Values estimated by a neural network for materials that may not exist (not first-principles results).

When a $\mathrm{La_{i}}$ center in orthorhombic lanthanum tantalate (space group #36) (at the allowed chemical potentials that minimize its formation energy) is calculated with ML-r²SCAN with HSE06 band edges (remark: further charges may be stable), the midgap formation energy is -0.97 eV.

When N on O's site in CaZnSi2H6O10 (space group Cm) (in the growth that favours it most) is calculated with ML-r²SCAN with HSE06 band edges (remark: further charges may be stable), the midgap formation energy is 3.28 eV.

We ran an ML model of the study of a defect (r²SCAN, against HSE06's band edges) on Be on Si's site in Be15SiP2C6 (space group P-4m2) (remark: further charges may be stable) and found that its formation energy of the defect with the Fermi level at mid-gap, under growth conditions that favour it is -0.21 eV.

We ran ML-r²SCAN+rVV10 with HSE06 band edges on a $\mathrm{Al_{Mg}}$ center in rhombohedral CdMgTeS (space group #160) (at the allowed chemical potentials that minimize its formation energy) (remark: further charges may be stable) and found that its midgap formation energy is 0.38 eV.

When a $\mathrm{Ag_{Y}}$ center in rhombohedral AgY$_{3}$GeTe$_{7}$ (space group #146) (at the allowed chemical potentials that minimize its formation energy) is calculated with ML-r²SCAN with HSE06 band edges (remark: further charges may be stable), the midgap formation energy is 0.89 eV.

When interstitial Cl in Ca3In4O9 (space group Cmm2) is calculated with an ML model of the study of a defect (r²SCAN, against HSE06's band edges) (remark: further charges may be stable), the formation energy of the defect with the Fermi level at mid-gap, under growth conditions that favour it is 3.46 eV.

When a $\mathrm{Va_{O}}$ center in orthorhombic boron oxide (space group #60) (at the allowed chemical potentials that minimize its formation energy) is calculated with ML-r²SCAN with HSE06 band edges (remark: further charges may be stable), the midgap formation energy is 2.53 eV.

We ran ML-r²SCAN with HSE06 band edges on a $\mathrm{C_{As}}$ center in icosahedral boron arsenide (B$_{6}$As) (at the allowed chemical potentials that minimize its formation energy) (remark: further charges may be stable) and found that its midgap formation energy is 1.13 eV.